# A fitted model's guesses for real and hypothetical materials

Calculations on the Ti2AlC(0001)/SiC(110) [F-43m] interface with ML-r2SCAN+rVV10 (remark: this method failed a lab check) yield a work of separation (WoS) of 4.84 J/m2.

Calculations on the Hf(10-11)/Nd(0001) interface with ML-r2SCAN+rVV10 (remark: this method failed a lab check) yield a work of separation (WoS) of 2.71 J/m2.

Calculations on the Cu(111)/CaTi2O4(021) interface with ML-r2SCAN+rVV10 (remark: this method failed a lab check) yield a work of separation (WoS) of 1.78 J/m2.

Calculations on the BiSe2(100)/La2Zr2O7(110) interface with ML-r2SCAN+rVV10 (remark: this method failed a lab check) yield a work of separation (WoS) of 0.56 J/m2.

Calculations on the Hf5Te4(110)/Lu(0001) interface with ML-r2SCAN+rVV10 (remark: this method failed a lab check) yield a work of separation (WoS) of 1.93 J/m2.

Calculations on the SiC(110) [F-43m]/NaLuS2(10-11) interface with ML-r2SCAN+rVV10 (remark: this method failed a lab check) yield a work of separation (WoS) of 0.96 J/m2.

Calculations on the Fe3Al2Si3(001)/BaSe3(100) interface, lattice match 2 with ML-r2SCAN+rVV10 (remark: this method failed a lab check) yield a work of separation (WoS) of 2.10 J/m2.

With ML-r2SCAN+rVV10, we obtain for the HfGe2(001)/CuGaSe2(101) interface (remark: this method failed a lab check) a work of separation (WoS) of 1.01 J/m2.

With ML-r2SCAN+rVV10, we obtain for the Ti2InN(0001)/W2C(101) interface (remark: this method failed a lab check) a work of separation (WoS) of 5.16 J/m2.

Calculations on the NbP(101)/BaZnF4(110) interface with ML-r2SCAN+rVV10 (remark: this method failed a lab check) yield a work of separation (WoS) of 1.14 J/m2.

With ML-r2SCAN+rVV10, we obtain for the TbAs(100)/MnPt(001) interface, lattice match 2 (remark: this method failed a lab check) a work of separation (WoS) of 2.35 J/m2.

With ML-r2SCAN+rVV10, we obtain for Fm-3m Cu(110) on P42/mnm MgF2(110) (remark: this method failed a lab check) a work of separation (WoS) of 0.58 J/m2.

With ML-r2SCAN+rVV10, we obtain for Pm-3m LaZn(100) on Pnnm PtGe2(101) (remark: this method failed a lab check) a work of separation (WoS) of 2.88 J/m2.

With ML-r2SCAN+rVV10, we obtain for the Sr3As4(110)/BaSnO3(100) interface, lattice match 2 (remark: this method failed a lab check) a work of separation (WoS) of 1.47 J/m2.

Calculations on the Bi4Se3(0001)/MgF2(110) interface, lattice match 3 with ML-r2SCAN+rVV10 (remark: this method failed a lab check) yield a work of separation (WoS) of 0.25 J/m2.

With ML-r2SCAN+rVV10, we obtain for the Ag(110)/CuGaO2(01-12) interface (remark: this method failed a lab check) a work of separation (WoS) of 1.02 J/m2.

With ML-r2SCAN+rVV10, we obtain for the Zr(0001)/BaMg2Sb2(10-11) interface (remark: this method failed a lab check) a work of separation (WoS) of 1.47 J/m2.

With ML-r2SCAN+rVV10, we obtain for the LiNbO2(0001)/Si2N2O(100) interface, lattice match 2 (remark: this method failed a lab check) a work of separation (WoS) of 1.33 J/m2.

Calculations on P42/mnm MoO2(100) on R-3m Bi(01-12) with ML-r2SCAN+rVV10 (remark: this method failed a lab check) yield a work of separation (WoS) of 0.45 J/m2.

Calculations on the CoSi(111)/Ca3SiO(100) interface with ML-r2SCAN+rVV10 (remark: this method failed a lab check) yield a work of separation (WoS) of 2.18 J/m2.

With ML-r2SCAN+rVV10, we obtain for the Au(111)/SiGe(110) interface (remark: this method failed a lab check) a work of separation (WoS) of 2.13 J/m2.

Calculations on the Sr3Sn2O7(100)/Sb(0001) interface with ML-r2SCAN+rVV10 (remark: this method failed a lab check) yield a work of separation (WoS) of 0.34 J/m2.

Calculations on the NaF(100)/ZnSnAs2(110) interface with ML-r2SCAN+rVV10 (remark: this method failed a lab check) yield a work of separation (WoS) of 0.26 J/m2.

Calculations on Pm-3m RuAl(100) on P-3m1 Sm2O2Se(01-11) with ML-r2SCAN+rVV10 (remark: this method failed a lab check) yield a work of separation (WoS) of 2.17 J/m2.